At the ML-r2SCAN meta-GGA level, KRh2GeAs in Cm, No. 8 shows an estimated band gap of 0.00 eV. According to ML-r2SCAN+U, Li3GeMo4O9 in P2, No. 3 has an estimated band gap of 2.11 eV. According to ML-r2SCAN meta-GGA, La8Al6Zn17 in P3221 has an estimated band gap of 0.00 eV. According to ML-r2SCAN meta-GGA, Lu5C in I4/m, No. 87 has an estimated band gap of 0.00 eV. According to ML-r2SCAN meta-GGA, La2Pt7Au12 in P-6, No. 174 has an estimated band gap of 0.00 eV. According to ML-r2SCAN meta-GGA, Sr5Ga5Ir8PtW5 in P-3m1 has an estimated band gap of 0.00 eV. According to ML-r2SCAN meta-GGA, WFe2Hf in P4/mmm has an estimated band gap of 0.00 eV. At the ML-r2SCAN meta-GGA level, TiRh2Be in Fm-3m, No. 225 shows an estimated band gap of 0.00 eV. At the ML-r2SCAN+rVV10 level, ZnInHfN3 in Pca21 shows an estimated band gap of 1.58 eV. At the ML-r2SCAN meta-GGA level, W9P in Pmn2_1, No. 31 shows an estimated band gap of 0.00 eV. According to ML-r2SCAN meta-GGA, AuIrGa in P3m1, No. 156 has an estimated band gap of 0.00 eV. At the ML-r2SCAN meta-GGA level, Sc4Au5In in P4/mmm, No. 123 shows an estimated band gap of 0.00 eV.